## Ca5 Cu1 Sc1 (Cm, No. 8)
ML-DFT-r2SCAN results
Drude plasma energy ħΩ_p: 2.08 eV

## Al0.125Ga0.875As0.5625Sb0.4375/In0.8125Al0.125Ga0.0625P heterojunction, coherently strained to (001)-oriented InP
ML-HSE06+SOC results
remark: this method failed a lab check
conduction band step from Al0.125Ga0.875As0.5625Sb0.4375 to In0.8125Al0.125Ga0.0625P: -0.06 eV

## Ag3 Ge2 Ho10 Mn25 (P2, No. 3)
ML-DFT-r2SCAN results
remark: 4f levels left out
predicted electronic band gap: 0.00 eV

## trigonal SiO2(10-10) on a triclinic Te3SeO8(001) substrate
ML-r²SCAN+rVV10 with HSE06 band edges results
valence band step from Te3SeO8 to SiO2: -2.03 eV

## amorphous Si57B29Mg14 oxynitride with 59% N
ML-r²SCAN with HSE06's shift results
remark: a learned potential made the glass; this method failed a lab check
predicted optical band gap Eg from the Tauc plot: 4.92 eV

## (101) Cd1 Li2 S4 Sn1 surface (I-4, No. 82)
ML-r²SCAN+rVV10 results
γ_surf: 0.60 J m-2

## (331) ordered In0.125Ga0.875N surface (F-43m, No. 216), from the bulk band edges
ML-DFT-r2SCAN results
ionization potential: 5.74 eV

## TaNbAu6S8 (C2)
ML-r²SCAN+rVV10 results
heat of formation: -0.44 eV atom⁻¹

## Br6 Cs1 V2 (C2/m, No. 12)
ML-r²SCAN+U+rVV10 results
heat of formation: -1.33 eV atom⁻¹

## (021) ordered Sn0.75Si0.25Se surface (Pmc2_1, No. 26), from the bulk band edges
ML-DFT-r2SCAN results
ionization potential: 4.90 eV

## RaAsH (R3m)
ML-r²SCAN+rVV10 results
mh*: 0.55 m_0

## Ge0.1875Si0.8125/Ga0.8125Al0.1875As heterojunction, coherently strained to (110)-oriented GaAs
ML-HSE06+SOC results
remark: this method failed a lab check
valence band step from Al0.1875Ga0.8125As to Si0.8125Ge0.1875: 0.16 eV

## GaAs(100) covered by GdSi2
ML-r²SCAN with HSE06 band edges results
remark: this method failed a lab check; 4f levels left out
electron Schottky barrier: 0.51 eV

## YSe on AlSb(001)
ML-r²SCAN with HSE06 band edges results
remark: this method failed a lab check
electron Schottky barrier: 1.17 eV

## Bi1 O8 P2 Rb3 (P-3m1, No. 164)
ML-DFT-r2SCAN results
remark: without LO-TO splitting
maximum zone-center phonon frequency (no LO-TO splitting): 1138 cm^-1

## RuAl(110) on Sr2TiO4(001) (K2NiF4 structure)
ML-r²SCAN+rVV10 with HSE06 band edges results
electron Schottky barrier: 0.45 eV

## La3 Rh4 Zr1 (R-3m, No. 166)
ML-DFT-r2SCAN results
bulk modulus B0: 100 GPa

## B2 Ba2 O6 Zn1 (R-3m, No. 166)
ML-DFT-r2SCAN results
remark: without LO-TO splitting
maximum zone-center phonon frequency (no LO-TO splitting): 1219 cm^-1

## YGa2 on InAlAs2(110)
ML-DFT-r2SCAN results
interfacial energy γ: 0.21 J m-2

## C1 O4 Ti1 (P2_12_12_1, No. 19)
ML-DFT-r2SCAN results
heat of formation: -2.31 eV atom⁻¹

## amorphous silicon boron oxynitride (B/(Si+B) = 0.22, N/(N+O) = 0.33)
ML-r²SCAN+rVV10 results
remark: a learned potential made the glass
ΔE_form: -2.17 eV atom⁻¹

## Cr1 F18 Li4 O1 V4 (R3, No. 146)
ML-r²SCAN+U results
bulk modulus B0: 51.7 GPa

## Al3SnC (Pm-3m), (111) surface
ML-DFT-r2SCAN results
γ_surf: 0.73 J m-2

## Na2Pb(O2)2 (C2/m)
ML-DFT-HSE06 results
predicted electronic band gap: 2.52 eV